Machine-learning estimates, not calculations

Task: estimate the surrogate HSE06 result for a single C atom replacing O adjacent to the Ag-on-Zr substitution in monoclinic ZrO2.
Answer: binding energy (positive if they attract) (Ag_Zr(-3) + C_O(0) → Ag_Zr–C_O(-3)) 0.9 eV

Task: estimate the ML-HSE06 result for the nearest-neighbour pair of a single Mn interstitial and La on the Al sublattice in α-Al2O3 (remark: shallow levels aren't counted).
Answer: ε(+1/0) referenced to the valence band edge 5.44 eV

Task: estimate the surrogate HSE06 result for a complex of a Ta_Ga substitution and Ti replacing a Ga atom in wurtzite GaN.
Answer: energy gain upon Ta_Ga(+2) + Ti_Ga(+1) → Ta_Ga–Ti_Ga(+3) -0.8 eV

Task: estimate the estimated HSE06 result for a phosphorus atom occupying a tellurium site paired with substitutional tin on the cadmium sublattice in sphalerite-type CdTe.
Answer: neutral-state association energy 1.31 eV

Task: estimate the ML-HSE06 result for the Si-on-As substitution and an interstitial Cr atom on neighbouring sites in zinc-blende GaAs.
Answer: binding energy of the pair in charge state 0 0.56 eV

Task: estimate the ML-estimated HSE06 result for a nearest-neighbor pair of P on the O site and Mo on the Hf site in monoclinic HfO2 (remark: shallow levels aren't counted).
Answer: transition level for 0/-1 relative to the VBM 3.66 eV

Q: What does ML-predicted HSE06 give for the Mg_Si-Cu_i pair in 4H-SiC?
A: The neutral complex dissociation energy is 3.35 eV.

Task: estimate the ML-predicted HSE06 result for the Li_Hf-H_i complex in HfZrO4 in Pc (an ordered alloy).
Answer: binding energy (positive if they attract) (between neutral defects) 5.09 eV

Task: estimate the ML-HSE06 result for a nearest-neighbor pair of a Na atom at an interstitial site and Ba at a Ge site in diamond-cubic Ge.
Answer: charge-conserving binding energy for Ba_Ge(-2) + Na_i(+1) → Ba_Ge–Na_i(-1) 0.8 eV

Task: estimate the estimated HSE06 result for the 1NN complex of a single Al atom replacing Ga with I occupying one O site in β-Ga2O3 (remark: shallow levels aren't counted).
Answer: thermodynamic charge transition level (+4/+3) from the valence band 0.21 eV

Q: What does ML-estimated HSE06 give for Cl occupying one O site directly beside an interstitial N atom in alpha-quartz GeO2 in P3121?
A: The charge-conserving binding energy for Cl_O(+1) + N_i(+1) → Cl_O–N_i(+2) is -0.98 eV.

Q: What does ML-estimated HSE06 give for strontium at a silicon site beside a F_O substitution in quartz (SiO2) in P3221?
A: The fixed-charge binding energy (q = -3) is -0.03 eV.